Output of a DFT surrogate (not calculations).

non-crystalline (Al0.56B0.44)2O3 by ML-r2SCAN with HSE06's shift (remark: a learned potential made the glass; this method failed a lab check) => optical constant n at 633 nm 1.59
non-crystalline Mg24.2Ti14.3Ta2.5O59 by ML-r2SCAN with HSE06's shift (remark: a learned potential made the glass; this method failed a lab check) => optical constant n at 633 nm 2.00
non-crystalline Ta20.1Zr6.9Ti3O70 by ML-r2SCAN with HSE06's shift (remark: a learned potential made the glass; this method failed a lab check) => optical constant n at 633 nm 2.15
non-crystalline tungsten-hydrogen (79 at.% W and 21 at.% H, ρ = 2.191 g/cm³) by ML-r2SCAN with HSE06's shift (remark: a learned potential made the glass; this method failed a lab check) => optical constant n at 633 nm 2.7
non-crystalline Al26.84Ti6.43Hf3.78Si0.76O62.19 by ML-r2SCAN with HSE06's shift (remark: a learned potential made the glass; this method failed a lab check) => optical constant n at 633 nm 1.86
non-crystalline Si17.2Y10.2Al6.2B2.9O63.4 by ML-r2SCAN with HSE06's shift (remark: a learned potential made the glass; this method failed a lab check) => optical constant n at 633 nm 1.66
amorphous Al44Li32Si24 oxide by ML-r2SCAN with HSE06's shift (remark: a learned potential made the glass; this method failed a lab check) => optical constant n at 633 nm 1.58
non-crystalline Si0.832C0.168:H (5 at.% H, ρ = 2.484 g/cm³) by ML-r2SCAN with HSE06's shift (remark: a learned potential made the glass; this method failed a lab check) => optical constant n at 633 nm 3.9
non-crystalline Hf20.8Ga15.1O64.2 by ML-r2SCAN with HSE06's shift (remark: a learned potential made the glass; this method failed a lab check) => optical constant n at 633 nm 2.01
non-crystalline Si27.9Al3.8La2.8O65.6 by ML-r2SCAN with HSE06's shift (remark: a learned potential made the glass; this method failed a lab check) => optical constant n at 633 nm 1.52
non-crystalline Bi28.6Zr9.5O61.9 by ML-r2SCAN with HSE06's shift (remark: a learned potential made the glass; this method failed a lab check) => optical constant n at 633 nm 2.33
non-crystalline Ta30.3Ba2.6O44.2N22.8 by ML-r2SCAN with HSE06's shift (remark: a learned potential made the glass; this method failed a lab check) => optical constant n at 633 nm 2.38
amorphous Al53Hf29Y18 oxide by ML-r2SCAN with HSE06's shift (remark: a learned potential made the glass; this method failed a lab check) => optical constant n at 633 nm 1.87
non-crystalline (Al0.5B0.45Bi0.05)2O3 by ML-r2SCAN with HSE06's shift (remark: a learned potential made the glass; this method failed a lab check) => optical constant n at 633 nm 1.65
non-crystalline Si22.9Hf15.3O32.8N29.1 by ML-r2SCAN with HSE06's shift (remark: a learned potential made the glass; this method failed a lab check) => optical constant n at 633 nm 2.04
non-crystalline Hf23.9Ta6.5Ti1.9O67.7 by ML-r2SCAN with HSE06's shift (remark: a learned potential made the glass; this method failed a lab check) => optical constant n at 633 nm 2.12
non-crystalline Si30.5Hf6.7O39.6N23.2 by ML-r2SCAN with HSE06's shift (remark: a learned potential made the glass; this method failed a lab check) => optical constant n at 633 nm 1.81
non-crystalline Si24.6Ca18.5O35.3N21.6 by ML-r2SCAN with HSE06's shift (remark: a learned potential made the glass; this method failed a lab check) => optical constant n at 633 nm 1.80
non-crystalline (La0.73Y0.27)2O3 by ML-r2SCAN with HSE06's shift (remark: a learned potential made the glass; this method failed a lab check) => optical constant n at 633 nm 2.06
non-crystalline Al27.5La10.5Mg2.4O59.5 by ML-r2SCAN with HSE06's shift (remark: a learned potential made the glass; this method failed a lab check) => optical constant n at 633 nm 1.79
non-crystalline Si0.471C0.529:H (32 at.% H, ρ = 2.373 g/cm³) by ML-r2SCAN with HSE06's shift (remark: a learned potential made the glass; this method failed a lab check) => optical constant n at 633 nm 2.37
non-crystalline Ti16.1Y13.9Al7.5O58.7N3.7 by ML-r2SCAN with HSE06's shift (remark: a learned potential made the glass; this method failed a lab check) => optical constant n at 633 nm 2.13
amorphous Y48Hf26Ti16Si10 oxide by ML-r2SCAN with HSE06's shift (remark: a learned potential made the glass; this method failed a lab check) => optical constant n at 633 nm 2.02
amorphous Hf71Si29 oxynitride with 46% N by ML-r2SCAN with HSE06's shift (remark: a learned potential made the glass; this method failed a lab check) => optical constant n at 633 nm 2.26